ML estimates for known or invented materials

ML-r2SCAN+rVV10 run on CoGa(111)/BaMg2As2(0001) junction (remark: this method failed a lab check) finished: work of separation = 2.24 J/m2